Surrogate-model predictions

monoclinic HfO2 (space group P21/c), P on Hf's site next to interstitial H by ML-HSE06 (remark: shallow levels aren't counted) -> (2+/0) charge transition level above the VBM 3.35 eV
monoclinic zirconium oxide (space group P21/c), W_Zr–Cu_i pair by ML-predicted HSE06 -> association energy (W_Zr⁻ + Cu_i⁻ + e⁻ -> (W_Zr-Cu_i)³⁻, energy released on pairing) 0.58 eV